Estimated by a model fitted to DFT

Formula; Method; Remark; Result
orthorhombic SrZrO₃ (010) on matlockite-type PbBrF (001); ML-estimated r²SCAN+rVV10; -; interface separation energy 0.5 J/m2
monoclinic CoGe (100) on cubic Ta₃Al₂C (100); ML-estimated r²SCAN+rVV10; -; interface separation energy 3.5 J/m2
Nb(110) on Sr-ended SrZrO3(101) (orthorhombic perovskite structure); ML-estimated r²SCAN+rVV10; this method failed a lab check: a work of adhesion's change between two substrates; work of interfacial separation per unit area 1.2 J/m2
tetragonal SrGa₄ (112) on body-centered cubic Nb (110); ML-estimated r²SCAN+rVV10; -; interface separation energy 2.7 J/m2
hexagonal Ho (10-10) on hexagonal Re (0001); ML-estimated r²SCAN+rVV10; -; interface separation energy 3.9 J/m2
cubic KZnF₃ (100) on tetragonal Ca₂ZnN₂ (001); ML-estimated r²SCAN+rVV10; -; interface separation energy 1.1 J/m2
I4/mcm W2B(211) on P63/mcm Zr5Al3C(10-10); ML-estimated r²SCAN+rVV10; -; interface separation energy 4.2 J/m2
tetragonal TaAs (001) on hexagonal MoSe₂ (0001); ML-estimated r²SCAN+rVV10; this method failed a lab check: work of separation; interface separation energy 1.7 J/m2